Task: estimate the ML model of a learned potential result for 62.1SiO$_2$-20.7Al$_2$O$_3$-17.2Y$_2$O$_3$ glass (mol%).
Answer: density 3.2 g/cm³

Task: estimate the ML-HSE06+SOC result for the Si$_{1-x}$Ge$_x$ (x = 0.8125)/AlAs$_{1-x}$Sb$_x$ (x = 0.6875) heterojunction (substrate: AlAs$_{0.55}$Sb$_{0.45}$(110)) (remark: this method failed a lab check).
Answer: hole barrier from the first layer into the second 0.4 eV

Task: estimate the ML-r2SCAN+U result for Ni(SO$_3$)$_2$ (space group P2$_1$/c).
Answer: estimated band gap 3.0 eV

Task: estimate the ML-r2SCAN+rVV10 result for ScGaS2 (space group P63/mmc).
Answer: formation energy -1.4 eV/atom

Task: estimate the ML-r2SCAN result for the neutral S vacancy in Pr$_3$SO$_6$(BO$_3$) (space group P6$_3$) (under sulfur-rich conditions).
Answer: formation energy 9.0 eV

Task: estimate the ML-r2SCAN result for Ti$_4$C$_3$Hg (space group P6$_3$/mmc).
Answer: shear modulus 115 GPa

Q: What does ML-HSE06 give for strontium dysprosium oxide (Sr$_3$Dy$_4$O$_9$) (space group Cc)?
A: The formation energy is -3.3 eV/atom.

Task: estimate the ML-r2SCAN result for Li2Pd5P3 (space group C2/c).
Answer: plasma frequency 2.9 eV

Task: estimate the ML-HSE06 result for the (100) face of Cs$_2$GeSe$_4$ (space group C2/m) (from the bulk band edges).
Answer: ionization energy 4.9 eV

Q: What does ML-HSE06+SOC give for the GaAs$_{1-x}$Sb$_x$ (x = 0.125)/Ge$_{1-x}$Sn$_x$ (x = 0.0625) heterojunction (substrate: GaP(110)) (remark: this method failed a lab check)?
A: The electron barrier from the first layer into the second is -0.3 eV.

Q: What does ML-r2SCAN+rVV10 give for Ge$_3$Te$_2$Se (space group P$\bar{3}$m1)?
A: The shear modulus is 38 GPa.

Q: What does ML-r2SCAN give for titanium tin gallium phosphide (Ti$_3$SnGa$_2$P$_2$) (space group C2/m)?
A: The bulk modulus is 108 GPa.

Q: What does ML-r2SCAN with HSE06 band edges give for a Cu antisite on the Mn site in Sr$_9$Mn$_4$CoCuO$_{14}$ (space group Cc) (under the most favorable growth conditions for the defect) (remark: further charges may be stable)?
A: The formation energy with Fermi level in mid gap is 0.5 eV.

Q: What does ML-r2SCAN give for the (211) surface of Na3Tl4Ge (space group I4/mcm)?
A: The adsorption energy of NH3 by r2SCAN is -0.5 eV.

Task: estimate the ML-r2SCAN+rVV10 with HSE06 band edges result for Pbcm PbO(100) on I41/a SrMoO4(001).
Answer: valence offset (film less substrate) 2.5 eV

Task: estimate the ML-r2SCAN result for B$_4$O$_3$N$_2$ (space group Fdd2).
Answer: shear modulus 52 GPa